Estimated by a model fitted to DFT

ML-estimated HSE06 run on monoclinic HfO2, Nb atom occupying a Hf site paired with Ti at a Hf site finished: binding energy (positive if they attract) (Nb_Hf(+1) + Ti_Hf(0) → Nb_Hf–Ti_Hf(+1)) = 0.08 eV
estimated HSE06 run on wurtzite GaN, Zr-on-Ga substitution immediately neighbouring a single H interstitial finished: fixed-charge binding energy (q = +2) = -0.24 eV
ML-HSE06 run on monoclinic ZrO2, nearest-neighbour pair of one La atom in place of a host Zr atom and Se on the O sublattice finished: binding energy of the -1 complex = 0.32 eV
ML-predicted HSE06 run on 4H-SiC in P63mc, P_C-Ni_i pair finished: neutral-state association energy = 0.84 eV
ML-predicted HSE06 run on α-Al2O3, Y on Al's site next to interstitial N finished: binding energy for all-neutral constituents = 0.31 eV